Estimates for ideal, clean interfaces

| crystal | theory | remark | work of separation per unit area [J/m²] |
|---|---|---|---|
| NaCl-type KH(100) covered by hexagonal MnSb(10-11) | surrogate r2SCAN+rVV10 | this method failed a lab check: work of separation | 0.7 |
| Pm-3m YbIn(110) on P63/mcm Ti5Si3(10-11) | surrogate r2SCAN+rVV10 | - | 2.4 |